Neither calculated nor measured, every value below is a machine-learned model's estimate of what the named method would find. Some random noise has been added.

Result for a complex of a single silicon atom replacing S and an added nickel atom on top of the layer at nearest-neighbour separation in single-layer WS2, ML-HSE06 hybrid DFT level, neutral-pair binding energy (positive when the pair is more stable than its separate neutral parts): 2.84 eV.
Turning to a pair made of a Se dopant on a P site and a vanadium dopant on an In site in zinc-blende indium monophosphide, the ML-HSE06 hybrid DFT E_bind for neutral pair from neutral constituents (energy cost of separating the pair) amounts to 0.4 eV.
The table lists the ML-HSE06 hybrid DFT E_bind (neutral defects, energy released on pairing) for the C-S pair (C_Te–S_Te) in cadmium(II) telluride as 0.0 eV.
This section concerns carbon at a site normally held by Mo as a nearest neighbour of an added tungsten atom on top of the layer in single-layer MoTe2, whose neutral-pair binding energy (positive when the pair is more stable than its separate neutral parts) in ML-HSE06 hybrid DFT is 3.0 eV.
Evaluating the E<sub>b</sub> for neutral pair from neutral constituents (positive = bound) for the Li<sub>i</sub>-Al<sub>i</sub> complex in alpha-quartz silicon dioxide with ML-HSE06 hybrid DFT gives 0.6 eV.
Turning to the complex formed by C replacing Al and Ga replacing Al (C_Al–Ga_Al) in corundum (aluminum oxide), the ML-HSE06 hybrid DFT binding energy (positive if they attract) (between neutral defects) amounts to 1.2 eV.
ML-HSE06 hybrid DFT pairing energy (> 0 is attractive) for neutral defects for interstitial C next to interstitial Cl in rutile TiO2 (P42/mnm): 0.6 eV.
